Estimates for ideal, clean interfaces

estimated r2SCAN+rVV10 predicts that P4/mmm MnPt(101) on P6/mmm BaAg5(10-10) has a W_sep of 2.19 J/m2.